| Compound | Space group | Case | Method | Remark | Result |
|---|---|---|---|---|---|
| orthorhombic Na2NbSbO6 | Pnma, No. 62 | T = 300 K | ML-DFT-r2SCAN | - | monoisotopic lattice thermal conductivity 5 W/(m K) |
| In0.8125Ga0.1875As0.3125P0.6875/Al0.3125Ga0.6875Sb on GaSb(001) | - | - | ML-HSE06+SOC | this method failed a lab check | conduction band lineup (Al0.3125Ga0.6875Sb measured from In0.8125Ga0.1875As0.3125P0.6875) 0.9 eV |
| amorphous In47Ga6Te47 (at.%) | - | - | ML-r2SCAN with HSE06's shift | a learned potential made the glass; this method failed a lab check | estimated Tauc gap 0.6 eV |
| rhombohedral CsCuO2 | R-3, No. 148 | - | ML-HSEsol | without LO-TO splitting | highest-frequency Γ mode without LO–TO splitting 739 cm-1 |
| rhombohedral Pa4MnSi8Rh3 | R32, No. 155 | Si_i diffusion, path: the easiest | ML-r2SCAN on a learned potential's paths | - | migration energy 0.7 eV |
| monoclinic CsCO2N6 | P21/c, No. 14 | - | ML-DFT-HSE06 | - | estimated VBM–CBM gap 4.3 eV |
| tetragonal HoSe2 | P4/nmm, No. 129 | - | ML-DFT-r2SCAN | - | ħω_p 5.6 eV |
| triclinic Mn2SnMo3SeBr13 | P-1, No. 2 | - | ML-r2SCAN+U+rVV10 | - | estimated VBM–CBM gap 1.9 eV |
| triclinic AgV7Cr24S48 | P1, No. 1 | - | ML-DFT-HSE06 | - | E_form -1.0 eV per atom |
| Mg2Ta2S7 | C2/m | Ta on Mg's site | ML-r2SCAN with HSE06 band edges | further charges may be stable | donor level (+/0) above Ev 1.7 eV |
| LaNi2(111) with a Cu(111) overlayer | - | - | ML-r2SCAN+rVV10 | this method failed a lab check | work of interfacial separation 2.6 J/m² |
| (0001) trigonal RbCu3N2 surface | P-3m1, No. 164 | - | ML-DFT-r2SCAN | - | ionisation energy 1.6 eV |
| GdSi/GaN(0001) contact | - | - | ML-r2SCAN with HSE06 band edges | this method failed a lab check; 4f levels left out | barrier height ΦBn 0.5 eV |
| amorphous Zn48Ga23Hf20Sn9 oxide | - | - | ML-r2SCAN+rVV10 | a learned potential made the glass | per-atom formation energy -2.2 eV per atom |
| NiCo3Sb3S5 | R3 | - | ML-DFT-r2SCAN | - | compression modulus 111 GPa |
| orthorhombic Cu2PSe3 | Pnnm, No. 58 | Se–P exchange defect, charge: 0 | ML-DFT-r2SCAN | - | formation energy of a pair of neighbouring anti-site defects 2.3 eV |
| orthorhombic GdAgS2 | Pnma, No. 62 | - | ML-DFT-r2SCAN | - | hole eff. mass 1.0 mₑ |
| monoclinic TlMgVCl6 | C2/c, No. 15 | - | ML-DFT-HSE06 | - | estimated VBM–CBM gap 2.6 eV |
| (01-13) trigonal Zr2C surface | P-3m1, No. 164 | - | ML-DFT-r2SCAN | - | surface formation energy 1.9 J/m² |
| P42/mnm CrO2(110) on R-3c InF3(01-12) | - | - | ML-r2SCAN+rVV10 with HSE06 band edges | this method failed a lab check | barrier height ΦBn 2.2 eV |
| Mg6Mo2O9 | Pm | - | ML-r2SCAN+U | - | estimated VBM–CBM gap 3.0 eV |
| (201) orthorhombic La3Ge2Pt6W surface | Pnma, No. 62 | - | ML-DFT-r2SCAN | - | work function Φ 3.6 eV |
| cubic CaCr4NiS8 | F-43m, No. 216 | Ca_i diffusion, path: the easiest | ML-r2SCAN on a learned potential's paths | - | migration energy 0.6 eV |
| monoclinic Ga2O3(100)/rhombohedral CuAlO2(01-12) heterojunction | - | - | ML-r2SCAN+rVV10 with HSE06 band edges | - | valence band lineup (Ga2O3 measured from CuAlO2) -2.5 eV |